ML-DFT-r2SCAN predicts that amorphous Si54Al34Sr12 oxide (remark: a learned potential made the glass) has a static relative permittivity ε_r of 6.08.
ML-r²SCAN+rVV10 predicts that Al4ScKCSe6(110) (space group F-43m, cubic) has an IP of 5.63 eV.
ML-HSE06 with spin-orbit coupling where it matters, over all directions predicts that Li3ZrSiO6 (space group P-3m1) has an average electron effective mass of 2.24 m_e.
ML-r²SCAN with HSE06's shift gives amorphous Bi oxide (remark: a learned potential made the glass; this method failed a lab check) an estimated optical band gap (Tauc) of 2.91 eV.
ML-r²SCAN+rVV10 gives In2PbTe4 (space group P4/nbm, tetragonal) an average electron effective mass of 0.254 m_e.
ML-r²SCAN+rVV10 predicts that C18H15GaNO3 (space group P-1) has an average electron effective mass of 7.5 m_e.
ML-r²SCAN0 gives CuBaSi2P3 (space group Cc, monoclinic) a low-frequency dielectric constant of 14.0.
ML-r²SCAN with HSE06's shift predicts that glassy Si0.84W0.16O1.971N0.126 (remark: a learned potential made the glass; this method failed a lab check) has an estimated optical band gap (Tauc) of 4.46 eV.